{"formula": "NiZr(SO4)3", "sg": "No. 1", "xc": "ML-hybrid DFT (HSE06)", "estimated band gap Eg [eV]": 5.20}
{"formula": "Ce3MgIn2Fe6", "sg": "No. 51", "xc": "ML-DFT (r2SCAN)", "enthalpy of formation [eV atom⁻¹]": -0.05}
{"formula": "Ba8Ta3Be9Si40Ge3", "sg": "R-3m", "xc": "ML-hybrid DFT (HSE06)", "estimated band gap Eg [eV]": 0.00}
{"formula": "GaP0.5625Sb0.4375/AlAs0.625Sb0.375 on Al0.3125Ga0.6875P(110)", "xc": "ML-HSE06+SOC", "remark": "this method failed a lab check", "CBO (AlAs0.625Sb0.375 − GaP0.5625Sb0.4375) [eV]": -0.34}
{"formula": "GaAs/GaAs0.4375P0.5625 heterojunction, (110) orientation, at the in-plane lattice constant of Zn0.8125Cd0.1875S", "xc": "ML-HSE06+SOC", "remark": "this method failed a lab check", "CBO (GaAs0.4375P0.5625 − GaAs) [eV]": 0.20}
{"formula": "HfSn on Si(001), with segregated Ga", "xc": "ML-r2SCAN with HSE06 band edges", "remark": "this method failed a lab check", "n-type SBH [eV]": 0.35}
{"formula": "GaVF3", "sg": "No. 221", "xc": "ML-hybrid DFT (HSE06)", "estimated band gap Eg [eV]": 2.39}
{"formula": "(1 3 2)-oriented LiPtTe surface", "sg": "No. 83", "xc": "ML-DFT (r2SCAN)", "vacuum work function [eV]": 4.27}